Estimates, from a fitted model

Correction: the ML-estimated work function φ of Y2N is 2.33 eV.
ML-estimated φ [hexagonal Sr2.1Ca2.9P3O12F [P6_3/m, No. 176]] = 4.0 eV